# Predictions of a model fitted to DFT for materials that may not exist

1. TiIr3(110)/BaCO3(001) stack: ML-r²SCAN+rVV10 (remark: this method failed a lab check) ideal work of separation 1.06 J/m^2
2. SrIrPdGa2 (No. 119): ML-r2SCAN meta-GGA plasma energy ħω_p 4.41 eV
3. Cd(Ti5H3O2N2)(N3) (P21/c): ML-r²SCAN+D4 εs 47.0
4. non-crystalline (ZnO)0.693(B2O3)0.242(P2O5)0.065: ML-r²SCAN with HSE06's shift (remark: a learned potential made the glass; this method failed a lab check) estimated band gap energy by the Tauc method 4.32 eV
5. non-crystalline (WO3)0.561(Al2O3)0.274(MgO)0.166: ML-r²SCAN+rVV10 (remark: a learned potential made the glass) mass density (ρ) 4.86 g/cm3
6. Ag2BaSnSe4(001) grown on rhombohedral Al2O3(01-12), fit 2: ML-r²SCAN+rVV10 with HSE06 band edges valence band lineup (Ag2BaSnSe4 measured from Al2O3) 3.77 eV
7. LaCuOS(001) grown on NaCl(100): ML-r²SCAN+rVV10 with HSE06 band edges valence band lineup (LaCuOS measured from NaCl) 3.61 eV
8. Cu3MgS4 (No. 121): ML-HSE06 hybrid DFT estimated energy band gap 0.00 eV